Estimated by a model fitted to DFT

Formula, Functional, Remark, Work of separation [J/m^2]
NiAl (110)/Al2O3 (0001) (corundum type) stack, ML-estimated r²SCAN+rVV10, this method failed a lab check: a work of adhesion's change between two substrates, 1.34
orthorhombic YSi (010) on top of fcc Pt (110), ML-estimated r²SCAN+rVV10, -, 5
Sr (001)/wurtzite-type GaN (10−10) stack, ML-estimated r²SCAN+rVV10, this method failed its lab check, 1.58
Pm-3m NdHg(100) on Fm-3m Ir2P(110), ML-estimated r²SCAN+rVV10, -, 3.78
oP10-CrB4 (100) on top of rhombohedral HgIn (11-20), ML-estimated r²SCAN+rVV10, -, 2.4
P42/n Zr3Si(100) on Pa-3 FeS2(100), ML-estimated r²SCAN+rVV10, this method failed a lab check: work of separation, 3.31
hexagonal AlB2 (10-11) on top of tetragonal Sr2TiO4 (001), ML-estimated r²SCAN+rVV10, this method failed a lab check: work of separation, 1.12
Be (0001)/ruthenium diboride-type RuB2 (210) stack, ML-estimated r²SCAN+rVV10, "this method has passed no lab check, and failed one on pairs that react", 3.45
Cr (110)/rutile-type OsO2 (101) stack, ML-estimated r²SCAN+rVV10, "this method has passed no lab check, and failed one on pairs that react", 4.66
hexagonal Mg (0001) on top of hexagonal CdS (0001)A, ML-estimated r²SCAN+rVV10, this method failed a lab check: work of separation, 1.27
Pd (001)/wurtzite-type GaN (10−10) stack, ML-estimated r²SCAN+rVV10, this method failed its lab check, 2.6
fcc Pt (111) on top of hexagonal Zr5Ge3 (0001), ML-estimated r²SCAN+rVV10, -, 4.9
hexagonal Tc (10-10) on top of rhombohedral KLaS2 (10-14), ML-estimated r²SCAN+rVV10, this method failed a lab check: work of separation, 1.63
Pm-3m NdZn(100) on P63/mmc Ti(10-10), ML-estimated r²SCAN+rVV10, -, 3.11
cubic TmMg (110) on top of tetragonal SrMoO4 (001), ML-estimated r²SCAN+rVV10, this method failed a lab check: work of separation, 1.68
P63mc MgTe(11-20) on Fm-3m AgCl(100), ML-estimated r²SCAN+rVV10, -, 0.58